Estimated by a model fitted to DFT

Cu2O (Pn-3m), interstitial fluorine diffusion, cuprite, charge +1 | estimated r2SCAN | kinetic barrier to long-range diffusion: 0.89 eV
ZnS (F-43m), vacancy-mediated Ti diffusion, zinc-blende, on Zn's site, paired with a vacancy of Zn, charge 0 | ML-predicted r2SCAN | hopping barrier for long-range diffusion: 1.51 eV